Surrogate-model predictions

compound  space group  case  theory  result
3C-SiC  F-43m, no. 216  migration of the Ti interstitial, q = +2  surrogate r2SCAN  migration barrier 2.48 eV
monoclinic ZrO2  -  Ca_{Zr}–Ba_{Zr} complex  ML-predicted HSE06  binding energy (positive if they attract) (between neutral defects) 1.46 eV